MgInAlS4 (Imma, No. 74) by ML-r²SCAN → mean electron effective mass 0.30 electron masses
AmInPuO6 (P-31c, No. 163) by ML-r2SCAN+U → mean electron effective mass 5.9 electron masses
Pb7In16TiO40 (P3) by ML-r²SCAN → mean electron effective mass 0.217 electron masses
La3BeBiS7 (P6_3, No. 173) by ML-r²SCAN → mean electron effective mass 1.30 electron masses
Na3Y2NpSe6 (C2/m, No. 12) by ML-r2SCAN+rVV10 → mean electron effective mass 0.53 electron masses
C14H20Si2NaO2P (Cc, No. 9) by ML-r2SCAN+rVV10 → mean electron effective mass 5.3 electron masses
Sr2Cu2FeScO7 (Ima2, No. 46) by ML-r2SCAN+U → mean electron effective mass 1.73 electron masses
Bi2OSF2 (Pmc21) by ML-r2SCAN+rVV10 → mean electron effective mass 0.60 electron masses
AgUS3 (I-4m2, No. 119) by ML-r2SCAN+rVV10 → mean electron effective mass 7.5 electron masses
Te4Sr3P4 (Immm, No. 71) by ML-r²SCAN → mean electron effective mass 0.34 electron masses
CuAlHf2N4 (P3m1, No. 156) by ML-r²SCAN → mean electron effective mass 0.87 electron masses
Al4Te3S (P6_3mc, No. 186) by ML-r²SCAN → mean electron effective mass 0.49 electron masses
AlZrF7 (Aem2, No. 39) by ML-r²SCAN → mean electron effective mass 4.2 electron masses
VO2(HNbO4)·H2O (P2_1/m, No. 11) by ML-r2SCAN+rVV10 → mean electron effective mass 3.3 electron masses
AlGa2BSe3S3 (P-1) by ML-r2SCAN+rVV10 → mean electron effective mass 0.52 electron masses
C7H9InOS (P1, No. 1) by ML-r2SCAN+rVV10 → mean electron effective mass 3.3 electron masses
C12H20N6O8S2Zn (C2/m, No. 12) by ML-r2SCAN+rVV10 → mean electron effective mass 5.6 electron masses
Y(SeO3)Cl (Pnma, No. 62) by ML-r²SCAN → mean electron effective mass 3.8 electron masses
Cs2CdSn (Cmcm, No. 63) by ML-r²SCAN → mean electron effective mass 0.62 electron masses
C4H14MgN2O10Cr2 (P2_1, No. 4) by ML-r2SCAN+rVV10 → mean electron effective mass 28 electron masses
NaGaCl3 (P2_1/c, No. 14) by ML-r2SCAN+rVV10 → mean electron effective mass 2.9 electron masses
B4H2S (I-43m) by ML-r2SCAN+rVV10 → mean electron effective mass 0.97 electron masses
GaO5NH5I3 (P-1) by ML-r2SCAN+rVV10 → mean electron effective mass 1.87 electron masses
Be2CdPb3F18 (Ima2, No. 46) by ML-r²SCAN → mean electron effective mass 0.79 electron masses